1. Sr5As2Ga in I4/mcm: ML-r²SCAN resistivity times mean free path along worst axis 500 ×10⁻¹⁶ Ω m²
2. NpBa2Li3O6 in C2/m: ML-r²SCAN estimated band gap with spin-orbit coupling 0.99 eV
3. PtRu3Sb3 in Cmcm: ML-r²SCAN density 11.3 g/cm³
4. Ba2GeAs2 in P21/c: ML-r²SCAN zero point energy 22.1 meV/atom
5. RhTi3Zr2 in R-3m: ML-r²SCAN permittivity at 633 nm (ε1) -2.7
6. AlIn5Y6 in Cmmm: ML-r²SCAN mean interband ε2 from 800 to 2500 nm 28.0
7. Pb4Ir2Mg3S10O5 in P2: ML-r2SCAN+U size of the spin polarisation at Fermi level 4.6 %
8. glassy Ge16Sb25Zr59: ML-r2SCAN+rVV10 (remark: a learned potential made the glass) mean coordination 10.4
9. Ru7Ni3 in Pmmm: ML-r²SCAN spin polarisation of current -8 %
10. Sn2P2Se6 in P21/c: ML-r2SCAN+rVV10 and r2SCAN hole polaron binding 30 meV
11. trigonal MgCl2(0001)/cubic PbTiO3(110) junction: ML-r2SCAN+rVV10 interface dipole -0.08 eV
12. Zn3In2 in C2/m: ML-r²SCAN unscreened plasma energy of free electrons 8.13 eV